Estimated by a model fitted to DFT

## 2H-MoS2, Cl_S-Zr_Mo complex
surrogate HSE06 results
fixed-charge binding energy for Cl_S(+1) + Zr_Mo(-2) → Cl_S–Zr_Mo(-1): 1.27 eV